Within ML-r²SCAN with HSE06 band edges, a substitutional Sb impurity at the Ge site in monoclinic Ca2Ge3O8 [C2/m] (remark: further charges may be stable) is found to have a donor ionization energy (+1/0) of 0.63 eV.